Estimates for ideal, clean interfaces

formula  functional  remark  work of separation [J/m²]
Pnma BaBr2(001) on Fm-3m Mg2Sn(111)  ML-estimated r2SCAN+rVV10  -  0.67
orthorhombic HfSi(110) grown on β-In<sub>2</sub>S<sub>3</sub>(001)  ML-estimated r2SCAN+rVV10  this method failed a lab check: work of separation  1.33